# Values estimated by a neural network

Crystal	Symmetry	System	Theory	Remark	Result
KxAg1−xTaO3 (x = 0.5)/CaSnxGe1−xO3 (x = 0.5) heterojunction, (001) orientation, at the in-plane lattice constant of NaTa0.5Sb0.5O3	-	-	an ML model of a dielectric-dependent hybrid with spin–orbit coupling	this method failed a lab check	VBO (K0.5Ag0.5TaO3 − CaSn0.5Ge0.5O3) 0.96 eV
Sr2CaP2	Ibam	-	ML-r2SCAN+rVV10	-	E_form -1.25 eV per atom
film of trigonal CaZn2As2(0001) on orthorhombic Te2SO7(010)	-	-	ML-r2SCAN+rVV10 with HSE06 band edges	-	VBO (CaZn2As2 − Te2SO7) 4.70 eV
cubic ZnAl2O4(110)/post-perovskite CaPtO3(110) interface	-	-	ML-r2SCAN+rVV10	this method failed a lab check	work of separation 3.00 J/m^2
InAl2SbAs2	Cmc2_1, no. 36	-	ML-HSE06	-	predicted Eg 1.67 eV
Ba3S4Br2	C2/c, no. 15	-	ML-r2SCAN+rVV10	-	valence-band hole effective mass 2.84 mₑ
CoPtF6	R-3, no. 148	(01-12)-oriented surface, from the bulk band edges	ML-r2SCAN+U	-	ionization energy 8.53 eV
Nb2Se on BeTe(001)	-	-	ML-r2SCAN with HSE06 band edges	this method failed a lab check	ΦBn 1.97 eV
Au3Zn on amorphous HfO2 with 2 O/nm² between them	-	-	ML-r²SCAN	a learned potential made the glass; this method failed a lab check	Φm,eff 5.10 eV
CePtAl	Pnma, no. 62	(100)-oriented surface	ML-r²SCAN	-	surface formation energy 1.32 J/m^2
monolayer WS2 on HfN(100)	-	-	ML-r2SCAN+rVV10 with HSE06 band edges	this method failed a lab check	ΦBn 0.29 eV
Ba8Zn3CoO12	Immm, no. 71	-	ML-r2SCAN, without spin-orbit coupling, over all directions	-	electron effective mass 0.78 mₑ
β-Al0.5In0.25Ga1.25O3/β-AlInxGa1−xO3 (x = 0.25) heterojunction, (−201) orientation, at the in-plane lattice constant of β-Al1.25In0.25Ga0.5O3	-	-	an ML model of a dielectric-dependent hybrid with spin–orbit coupling	this method failed a lab check	CBO (β-AlIn0.25Ga0.75O3 − β-Al0.5In0.25Ga1.25O3) 0.37 eV
melt-quenched amorphous Al24.1Mg15.8Y6.5O37.5N16.1	-	-	ML-r2SCAN+rVV10	a learned potential made the glass	formation energy E_f -2.60 eV per atom
TaC on AlGaN2(000-1)	-	-	ML-r²SCAN	-	interfacial energy γ -0.28 J/m^2
CaTi3Cd2Mo21	P4/mmm	-	ML-PBEsol with spin–orbit coupling	-	electrical resistivity at 300 K 28.8 μΩ cm
Y2CuIn	Fm-3m	(100) surface	ML-r²SCAN	-	work function Φ 3.71 eV
In3Al2N5	P2_1, no. 4	-	ML-r²SCAN	-	E_form -0.69 eV per atom
amorphous Si62Ti38 oxide	-	-	ML-r²SCAN	a learned potential made the glass	predicted bandgap with tail states 3.36 eV
Zr5WIn2	R3, no. 146	-	ML-r²SCAN	-	plasma energy ħω_p 2.28 eV
melt-quenched amorphous Al-Y-Hf-O (cation ratio Al:Y:Hf = 69:21:10)	-	-	ML-r²SCAN	a learned potential made the glass	static dielectric constant ε0 11.8
bilayer ThNI	-	-	ML-r2SCAN+rVV10	this method failed a lab check	work of separation 0.277 J/m^2
Pt2Au4Ge	I4/mmm, no. 139	-	ML-r2SCAN+rVV10	-	shear modulus 32.3 GPa
In5GaMo2Ir	P4/mnc	(100) surface	ML-r²SCAN	-	surface formation energy 1.03 J/m^2